{"formula": "LiBeAs", "sg": "P4/nmm, no. 129", "case": "germanium replacing arsenic", "xc": "ML-r2SCAN with HSE06 band edges", "remark": "further charges may be stable", "(0/+1) thermodynamic transition level above the valence band edge [eV]": 0.01}
{"formula": "C16H28N2O4", "sg": "P-4", "case": "O vacancy", "xc": "ML-r2SCAN with HSE06 band edges", "remark": "further charges may be stable", "(0/+1) thermodynamic transition level above the valence band edge [eV]": 1.59}
{"formula": "pseudobrookite Sc2TiO5", "case": "hydrogen at an interstitial site", "xc": "ML-HSE06 hybrid DFT", "remark": "further charges may be stable", "(0/+1) thermodynamic transition level above the valence band edge [eV]": 3.91}
{"formula": "Ag2ZnGeS4", "sg": "I-4, no. 82", "case": "germanium-on-zinc antisite", "xc": "ML-HSE06 hybrid DFT", "remark": "further charges may be stable", "(0/+1) thermodynamic transition level above the valence band edge [eV]": 1.09}